interface between Nb4N5 and 4H-SiC(000-1); ML-r²SCAN; interfacial energy 0.79 J/m^2
interface between Re and Si(110), with segregated Ge; ML-r²SCAN; interfacial energy 0.94 J/m^2
interface between ScB2 and Si(111), with segregated Hf; ML-r²SCAN; interfacial energy 0.71 J/m^2
interface between Zr3In and Ge(110); ML-r²SCAN; interfacial energy -0.54 J/m^2